Q: What does ML-DFT (r2SCAN) give for AuMo on amorphous ZrO2 (remark: a learned potential made the glass)?
A: The unrelaxed interfacial separation energy per unit area is 1.28 J m⁻².

Task: estimate the ML-RPBE result for Ga3Ge2 (0 2 1) [Cmce, #64].
Answer: RPBE adsorption energy of H 0.07 eV

Q: What does ML-r2SCAN+rVV10 give for a bilayer of CoI2 (remark: this method failed a lab check)?
A: The energy per unit area required to separate the layers is 0.217 J m⁻².

Q: What does ML-r2SCAN+rVV10 give for amorphous Al28Se31Te41 (remark: a learned potential made the glass)?
A: The Young's modulus is 24.3 GPa.

Q: What does ML-DFT (r2SCAN) give for GaSbO3 [R3m, #160]?
A: The predicted VBM–CBM gap is 3.59 eV.

Task: estimate the ML-r2SCAN+rVV10 with HSE06 band edges result for RuO2(110)/1L GaSe (remark: this method failed a lab check).
Answer: electron Schottky barrier 2.09 eV

Q: What does ML-r2SCAN with HSE06 band edges give for an Al_Ca center in Sr6CaZrB6O18 [R-3, #148] (remark: further charges may be stable)?
A: The (0/+1) defect level above the top of the valence band is 4.72 eV.

Q: What does ML-r2SCAN with HSE06 band edges give for interstitial K in K2UO2(P2O7) [Pmmn] (remark: further charges may be stable)?
A: The (0/+1) defect level above the top of the valence band is 3.29 eV.